Predictions of a model fitted to DFT for real and hypothetical materials:

| Crystal | Space group | Method | Onset of direct absorption at 10 per μm [eV] |
|---|---|---|---|
| Hf(SeO3)2 | R3 | ML-r2SCAN+rVV10 shifted to the HSE06 gap | 5.76 |
| Cs3BiPa2O9 | P-3m1 | ML-r2SCAN shifted to the HSE06 gap | 3.47 |
| C8H20Mo2NiO6 | P2_1/c | ML-r2SCAN+rVV10 shifted to the HSE06 gap | 4.71 |
| Cu2Si2O5 | C2 | ML-r2SCAN shifted to the HSE06 gap+SOC | 4.83 |
| Sr4O3S | P2/c | ML-r2SCAN+rVV10 shifted to the HSE06 gap | 4.78 |
| Ac2Tl8Pd7Br4O16 | R3c | ML-r2SCAN+rVV10 shifted to the HSE06 gap | 2.71 |
| CaLu2O4 | Fd-3m | ML-r2SCAN shifted to the HSE06 gap | 6.25 |
| SrZnCa2F8 | C2/m | ML-r2SCAN shifted to the HSE06 gap | 9.25 |